Estimated by a model fitted to DFT

surrogate HSE06 predicts that interstitially diffusing S in charge state 0 in GaSb (zinc-blende) has a migration barrier of 0.93 eV. ML-predicted r2SCAN gives S_int in the 0 charge state in Cu2O (space group Pn-3m) (cuprite) a migration barrier of 0.68 eV. surrogate r2SCAN predicts that Ti_i in charge state +4 in zinc-blende ZnSe has an activation energy for migration of 1.81 eV. ML-predicted r2SCAN predicts that vacancy-mediated Zn diffusion in Pt (space group Fm-3m) (fcc, on Pt's site, paired with a vacancy of Pt) has a migration barrier of 1.33 eV. ML-predicted HSE06 gives Zn-site Y with an adjacent Zn vacancy [-1] in ZnO (wurtzite) a migration energy of 1.32 eV. ML-r2SCAN predicts that mobile interstitial Ta in the +1 charge state in AlN (wurtzite) has a migration barrier of 1.92 eV. ML-HSE06 predicts that migration of interstitial Ni in ZrO2 (space group P42/nmc) (tetragonal, charge +3) has a migration energy of 1.96 eV. estimated HSE06 gives interstitial Si in charge state 0 in rhombohedral LiTaO3 a migration barrier of 1.03 eV. ML-r2SCAN gives vacancy-assisted Cd on Zr sites (with V_Zr) in rock-salt ZrN an energy barrier for diffusion (excluding formation) of 3.51 eV. estimated r2SCAN predicts that migration of interstitial Hf in WS2 (space group P63/mmc) (bulk 2H, charge +2) has an energy barrier for diffusion (excluding formation) of 1.49 eV. ML-predicted r2SCAN gives F on O moving with a neighbouring V_O in charge state +3 in Sc2O3 (bixbyite) a long-range migration barrier of 1.05 eV. ML-r2SCAN gives migration of interstitial N in SiC (space group P63mc) (4H, charge +1) an activation energy for migration of 2.1 eV.